KIn(SO4)2 (C2/c) by ML-HSE06 -> estimated band gap 6.03 eV
Ca₂Gd₂CoMnO₈ (Cm, monoclinic) by ML-r²SCAN+U -> hole mass 1.39 m_e
MnHfBr₆ (P3̄1c, trigonal) by ML-HSE06 -> estimated band gap 3.98 eV
Er₆Co₉Cu₂Ir (R3̄m, rhombohedral) by ML-r2SCAN -> mean linear thermal expansion at 300 K 11.6 ppm/K